{"compound": "RhRuPd2(2 1 0) surface", "space_group": "Fm-3m", "method": "ML-DFT (r2SCAN)", "workfunction [eV]": 4.75}
{"compound": "BaY2WTe6(0 0 1) surface", "space_group": "P-1", "method": "ML-DFT (r2SCAN)", "workfunction [eV]": 2.82}
{"compound": "Pt11Ge6(1 1 2) surface", "space_group": "P-4m2", "method": "ML-DFT (r2SCAN)", "workfunction [eV]": 5.04}
{"compound": "MnCu3(1 0 5) surface", "space_group": "I4/mmm", "method": "ML-DFT (r2SCAN)", "workfunction [eV]": 4.39}
{"compound": "Ca2BiCu2(1 1 0) surface", "space_group": "P4/mbm", "method": "ML-DFT (r2SCAN)", "workfunction [eV]": 3.38}
{"compound": "YRh2Ge2(1 0 2) surface", "space_group": "I4/mmm", "method": "ML-DFT (r2SCAN)", "workfunction [eV]": 4.06}
{"compound": "InGeO2(1 0 1) surface", "space_group": "P4/mmm", "method": "ML-DFT (r2SCAN)", "workfunction [eV]": 4.12}
{"compound": "Ir3Rh(1 1 0) surface", "space_group": "Fm-3m", "method": "ML-DFT (r2SCAN)", "workfunction [eV]": 5.06}